# Learned estimates of DFT results for materials that may not exist (not simulated directly)

Calculations on the Ba/CdSe (10-10) interface with ML-r2SCAN meta-GGA yield an energy per unit interface area of -4.21 J m-2.
Calculations on the Hg impurity in Au at T = 450 K with ML-r2SCAN meta-GGA yield a free energy of solute segregation to grain boundaries of -0.27 eV.
Calculations on a (001) slab of SnSi3O8 in Immm (from the bulk band edges) with ML-r2SCAN meta-GGA yield a VBM depth below vacuum of 7.98 eV.
With ML-HSEsol, we obtain for LiNb3Ga2W3Se5S10 in P2_1/c (remark: without LO-TO splitting) a highest optical phonon frequency at Γ of 463 cm^-1.
With ML-r2SCAN meta-GGA, we obtain for Y3Al2Sn4 in I4/m a shear modulus G of 34.4 GPa.
With ML-HSE06 hybrid DFT, we obtain for a (201) slab of Tb2NiGe4O12 in P4/mbm (from the bulk band edges) (remark: 4f levels left out) a VBM depth below vacuum of 7.79 eV.
With ML-r2SCAN+rVV10, we obtain for C16H16BClFeO3 in P-1 an estimated VBM–CBM gap of 3.24 eV.
With ML-r2SCAN meta-GGA, we obtain for YTa30SiSnC26 in I4mm a ΔEf of -0.60 eV/atom.